Estimates, from a fitted model

# ML-estimated elastic stiffness constant C44 [gigapascals]; ML-estimated mean atomic volume [Å³]
MnB2Mo2: 220 10.63
Mn0.94Au0.06: 103 13.15
Ta0.25Zr0.75N1.97: 122 10.51
Si0.2Y0.8: 32.5 28.7
VErS4: 22.3 21.6
TiAg2Br6: 7.8 28.1
F: 1.66 15.15
InCr3: 63 14.39